Surrogate-model predictions for real and hypothetical materials (not calculations):

Calculations on Rb₃CeF₆ (Fm-3m) with ML-r2SCAN+U yield an electron effective mass of 0.6 m₀.
With ML-r2SCAN+rVV10, we obtain for Fr₂TaSF₅ (I4mm) an electron effective mass of 11 m₀.
With ML-r2SCAN+U+rVV10, we obtain for Cs₃Mn₂Br₂I₅ (I4/mmm) an electron effective mass of 0.9 m₀.
With ML-r2SCAN+U, we obtain for Li2PaMoO6 (Pmmm) an electron effective mass of 2.0 m₀.
With ML-DFT-r2SCAN, we obtain for Sc2Zr5O13 (P-1) an electron effective mass of 2.6 m₀.
With ML-DFT-r2SCAN, we obtain for Ba(IO₃)₂ (P-1) an electron effective mass of 2.0 m₀.
Calculations on Ba₂ScAlSe₅ (Cmc2₁) with ML-r2SCAN+rVV10 yield an electron effective mass of 0.6 m₀.
With ML-r2SCAN+U, we obtain for CeHgB5O10 (P21/c) an electron effective mass of 4 m₀.
Calculations on NdTlSi₃Cl₂O₁₄ (P-3m1) with ML-DFT-r2SCAN yield an electron effective mass of 1.1 m₀.
With ML-DFT-r2SCAN, we obtain for KNaLi₄Sb₂S₈ (P2₁/m) an electron effective mass of 1.1 m₀.
Calculations on BaMn₂F₆ (P-31m) with ML-r2SCAN+U yield an electron effective mass of 0.5 m₀.
Calculations on Sr₂CuNSe (P4/mmm) with ML-DFT-r2SCAN yield an electron effective mass of 0.4 m₀.
With ML-DFT-r2SCAN, we obtain for Rb3RuH7 (P-1) an electron effective mass of 1.0 m₀.
With ML-r2SCAN+rVV10, we obtain for Ba₄As₂Te (Pnma) an electron effective mass of 0.6 m₀.
With ML-DFT-r2SCAN, we obtain for Ga₃PdO₆ (P-1) an electron effective mass of 2.6 m₀.
Calculations on Ba₂Ge₆BrO₄F₇ (P1) with ML-r2SCAN+rVV10 yield an electron effective mass of 1.3 m₀.
With ML-DFT-r2SCAN, we obtain for Sr₂Ga₂GeO₇ (P2₁) an electron effective mass of 0.4 m₀.
With ML-DFT-r2SCAN, we obtain for Mn₅Si₃O₁₂ (C2/c) an electron effective mass of 14 m₀.
With ML-r2SCAN+rVV10, we obtain for Tl3YPu2Te6 (C2/m) an electron effective mass of 12 m₀.
Calculations on Sc2(CO3)3 (R32) with ML-DFT-r2SCAN yield an electron effective mass of 5 m₀.
Calculations on BaSrCa₂Sb₂O (I4mm) with ML-r2SCAN+rVV10 yield an electron effective mass of 0.23 m₀.
Calculations on LiScU₂O₄Cl₈ (P-3) with ML-r2SCAN+rVV10 yield an electron effective mass of 24 m₀.
With ML-r2SCAN+rVV10, we obtain for Nd₅AgSe₈ (I-4) an electron effective mass of 0.7 m₀.
Calculations on Ruddlesden–Popper Cs₂PbBr₄ with ML-r2SCAN+rVV10 yield an electron effective mass of 0.3 m₀.